Estimates, from a fitted model

Columns: ML-estimated melting point [kelvin]; ML-estimated Debye temperature [K]; ML-estimated thermal conductivity k [W/(m K)]; ML-estimated highest Raman-active frequency [cm^-1]; ML-estimated volume per atom [Å³]
Ag2FeSe4Si: 1000, 190, 0.51, 406, 24
TiSeO3: 1100, 380, 2.21, 814, 13.2
ErSi5: 1300, 460, 16.3, 471, 19.0
CsMn2S2: 1500, 220, 1.65, 332, 25
AuCd3F12Rb3: 970, 240, 1.04, 511, 17.0
Cmcm Sn2SbO2I3: 720, 150, 0.84, 546, 29
GaTa3: 2200, 240, 11.6, 224, 17.2
HoP4Yb3: 2200, 280, 2.87, 300, 22
YZr5: 1800, 270, 14.8, 179, 25
Lu3O12Sb5: 1400, 290, 2.16, 738, 15.8
K8O6Ti: 1100, 320, 1.46, 533, 19.5
Mg4O: 1200, 470, 42.9, 344, 17.5
AuF5Pt: 630, 170, 1.31, 634, 14.4
Au3Ba: 1400, 140, 17.9, 139, 24
Tl3SiI4Br3: 560, 97, 0.238, 366, 37
BaI4Pd: 810, 110, 0.61, 194, 39